{"formula": "TaAgBiRhO6", "sg": "No. 146", "xc": "ML-r2SCAN", "hole effective mass mh* [m₀]": 2.99}
{"formula": "Ca2MgWO6", "sg": "C2/m", "xc": "ML-r2SCAN", "hole effective mass mh* [m₀]": 2.57}
{"formula": "Mn2Zr3S8", "sg": "C2/m", "xc": "ML-r2SCAN+rVV10", "hole effective mass mh* [m₀]": 1.58}
{"formula": "fergusonite PrNbO4", "xc": "ML-r2SCAN", "hole effective mass mh* [m₀]": 2.22}
{"formula": "NaBeSb", "sg": "P63/mmc", "xc": "ML-HSE06 with spin-orbit coupling where it matters, averaged at 300 K, over all directions", "avg. mh* at the HSE06 level [m₀]": 0.317}
{"formula": "Cu3TaTeS3", "sg": "No. 160", "xc": "ML-r2SCAN", "hole effective mass mh* [m₀]": 0.79}
{"formula": "Ca6Si2PF", "sg": "No. 225", "xc": "ML-r2SCAN", "hole effective mass mh* [m₀]": 0.216}
{"formula": "Cs7BAuBr3O5", "sg": "No. 139", "xc": "ML-r2SCAN+rVV10", "hole effective mass mh* [m₀]": 2.90}
{"formula": "NaBiS2", "sg": "P41212", "xc": "ML-r2SCAN+rVV10", "hole effective mass mh* [m₀]": 0.49}
{"formula": "SrMgP6", "sg": "No. 12", "xc": "ML-r2SCAN", "hole effective mass mh* [m₀]": 0.66}
{"formula": "Bi2IrS4I", "sg": "No. 12", "xc": "ML-r2SCAN+rVV10", "hole effective mass mh* [m₀]": 0.72}
{"formula": "Cs2TlI3", "sg": "No. 71", "xc": "ML-r2SCAN+rVV10", "hole effective mass mh* [m₀]": 1.45}